Learned estimates of DFT results for known or invented materials (not calculations):

Calculations on GdOs2Si2 in I4/mmm with ML-PBEsol yield a ρ(300 K) of 19 μΩ-cm. Calculations on the (La_Tl + Tl_La) defect complex in In₄Tl₆La₂₅ in C2/m (charge: 0) with ML-r2SCAN yield an energy cost of swapping two nearby atoms of 0.7 eV.